These notes report only estimates from a machine-learned model of what the named methods would give, not calculations or measurements. Some random noise has been added.

Using ML-estimated DFT (r2SCAN), we find that the work of separation (relaxed separated slabs minus the joined interface, per unit area, with the impurity on its preferred side) for Pd(111) on baddeleyite-structured ZrO2(111) with 0.47 ML of nitrogen between them (remark: not checked against measurements) is about 0.01 J/m².
ML-estimated r²SCAN+rVV10 puts the relaxed work of separation for the Cr(110)/β-silicon nitride-structured Si3N4(10-10) interface after the addition of 7.3 atoms of boron per square nanometre (remark: this method failed its lab check) at about 2.77 J/m².
ML-estimated hybrid DFT (HSE06) pair binding energy (positive if bound) for neutral defects for the bromine-sodium pair ($\mathrm{Br_{O}}$–$\mathrm{Na_{i}}$) in B1 magnesium oxide: -0.09 eV.
Going by ML-estimated DFT (r2SCAN), the work of separation for the CoAl(110)/Co-terminated CoSi(111) stack with an amount of boron equivalent to 2/3 ML between the layers (remark: not checked against measurements) should be about 2.5 J/m².
The ML-estimated r²SCAN+rVV10 work of separation (relaxed, with the impurity staying on whichever surface gives the lower energy) for the Zn(0001)/HfSi(111) boundary decorated with boron at an areal density of 9.3 nm^-2 (remark: this method has passed no lab check, and failed one on pairs that react) is 1.7 J/m².
The binding energy E$_{b}$ for neutral defects (> 0 is attractive) obtained with ML-estimated hybrid DFT (HSE06) for a Ni$_\text{Ge}$-V$_\text{Ge}$ pair in zinc-blende Si$_{0.5}$Ge$_{0.5}$ (an ordered alloy) is -0.1 eV.
For La on Sn's site next to interstitial Cr in alpha-SnO (P4/nmm), the binding energy (positive if they attract) (between neutral defects) at the ML-estimated hybrid DFT (HSE06) level of theory is -0.9 eV.
The segregation energy (final minus initial energy as the dopant leaves the semiconductor interior for the best interface site) that ML-estimated DFT (r2SCAN) assigns to chlorine at an interstitial site sitting between the V5Si3 film and the Ge(100) surface (remark: an idealized interface) is -3.33 eV.
